Estimates from a network trained on simulations for materials that may not exist:

formula & functional & remark & n-SBH [eV] \\
\hline
YPt3(111)/hexagonal BN(0001) interface & ML-r2SCAN+rVV10 with HSE06 band edges & this method failed a lab check & 2.46 \\
W5Si3(110)/Bi2Te2Se(0001) interface & ML-r2SCAN+rVV10 with HSE06 band edges & this method failed a lab check & -0.65 \\